Learned estimates of DFT results for real and hypothetical materials (not calculations).

[ML-DD-r2SCANH with spin-orbit coupling] NaSScSe in P3m1, trigonal: excess of the least direct gap over the band gap by DD-r2SCANH = 0.77 eV
[ML-DD-r2SCANH with spin-orbit coupling] Hg₃Te₅Zn₂ in Cmc2₁, orthorhombic: excess of the least direct gap over the band gap by DD-r2SCANH = 0.00 eV
[ML-DD-r2SCANH with spin-orbit coupling] BeLi₂O₆Si₂ in Fdd2, orthorhombic: excess of the least direct gap over the band gap by DD-r2SCANH = 0.04 eV
[ML-DD-r2SCANH with spin-orbit coupling] C₂₀H₂₂O₆ in C2, monoclinic: excess of the least direct gap over the band gap by DD-r2SCANH = 0.05 eV
[ML-DD-r2SCANH with spin-orbit coupling] AsCsNaRb in P3̄m1, trigonal: excess of the least direct gap over the band gap by DD-r2SCANH = 0.04 eV
[ML-DD-r2SCANH with spin-orbit coupling] Ga₄Hg₄InKS₆Se₆ in P1, triclinic: excess of the least direct gap over the band gap by DD-r2SCANH = 0.01 eV
[ML-DD-r2SCANH with spin-orbit coupling] Na2Ti6O13 in Amm2: excess of the least direct gap over the band gap by DD-r2SCANH = 0.06 eV
[ML-DD-r2SCANH with spin-orbit coupling] C₁₆H₁₄O₂ in P2₁, monoclinic: excess of the least direct gap over the band gap by DD-r2SCANH = 0.04 eV